Estimates, from a fitted model

# ML-estimated highest zone-center phonon frequency [meV]; ML-estimated heat of formation [eV/atom]; ML-estimated volume per atom [Å³]; ML-estimated Debye temperature [K]; ML-estimated shear modulus [GPa]
NiS2O7, 166 -1.46 11.9 461 35.1
ZrCNO, 206 -1.76 12.2 447 51
Ca2NaReO6 [P2_1/c, monoclinic], 102 -2.52 12.4 434 53
Ni0.94Fe0.06Ga2Te4, 30.5 -0.39 27 191 18.5
rubidium hexafluorostannate [Fm-3m, cubic], 70.4 -2.97 17.3 208 11.6
Gd3Er2As4, 26.4 -1.50 24 255 46.4
ordered Rb0.4K0.6Co2Se2, 34.9 -0.61 21 202 17.9
CaSi2Pt2, 48.4 -0.94 17.1 247 37.5
MnFe0.8Ga0.2F5H4O2, 261 -1.97 10.5 383 20.6
Cu2TiO4 [Fd-3m, cubic], 94.6 -1.87 10.7 469 54
bismuth monosulfide, 30.7 -0.30 27 165 18.1
Si0.28Ge0.72, 53.3 -0.03 22 413 56
LiC2O, 241 -0.75 10.8 470 22.1
ordered Si0.5Ge0.5Te2, 48.2 -0.15 32 166 12.6
Sr2NaClO6, 112 -1.80 13.1 397 34.6
Y2Os2O7, 88.3 -2.44 12.0 454 85
Ba2Ca3Nb4O15, 110 -3.21 13.4 437 63
SiIN [R3m, rhombohedral], 155 -0.78 24 235 19.8
BrNO, 192 0.08 21 148 5.5
Gd0.1Lu0.9BO3, 164 -3.40 11.3 466 68
magnesium hexafluorozirconate, 80.9 -3.97 15.6 438 39.2
Ir0.03Ru0.97, 32.6 0.01 13.6 539 190
NaBH8N7, 450 -0.22 9.2 368 9.0
AlCoO3, 92.2 -2.36 8.6 740 140
ZnTaO3, 103 -2.50 12.8 338 49.8
CsNbTe3O9, 110 -1.72 17.0 260 26.4
Na2Ni(WO4)2, 114 -2.12 11.9 372 44.0
AgC6, 241 0.36 11.0 435 52
Ga5C3N, 110 0.03 12.4 498 90
Rb4Sn5Pt2F18, 71.2 -2.47 18.5 196 13.5
YAgS2, 36.9 -1.57 23 244 22.5
Cs2Sr3CuCl10, 36.8 -2.34 30 186 10.4